Estimates, from a fitted model

Columns: ML-estimated band gap [eV]; ML-estimated melting temperature [K]; ML-estimated volume per atom [Å³]
BiGdP2O8 5.05 1484 12.9
YbCe0.95Gd0.05S3 1.35 1839 23
LiGaGe2S0.12Se5.88 2.49 935 25
CoEu2Ge2S6O 2.01 1329 22
ZrNiO3 (Pm-3m) 3.51 2372 10.9
Cs4BaSn3Pt3Se15 1.36 1014 32
Nd0.06Y24.94FeO39 4.27 2488 14.6
Zn0.01Ga0.99As0.99Te0.01 1.39 1427 23
HoMnSi2Se6 1.75 1264 24
In0.98Li0.02As (F-43m) 0.47 1149 28
LiCu3Ti0.92O0.08Te4 1.25 1080 25
Ag0.9Na0.1GdSeO 2.09 1650 18.6
Sr4Ir3O10 0.18 1796 13.1
Ca3Tl3AsS6 2.18 1138 25
Ag2SbF9I2O3N2 2.78 460 16.5
Cu0.8Fe0.2O 1.75 1438 11.1
Sr3P2S8 3.49 1300 24
AlRbI3 3.41 601 42
N3AlAs2 3.10 1157 13.6
NaGa3Se5 2.80 1059 25
Na0.1K0.9H 4.88 758 22
ZnBaGeS4 3.55 1363 25
K6Ce4Sb4S19 1.91 1079 28
Y2Sr3O6 5.32 2234 16.1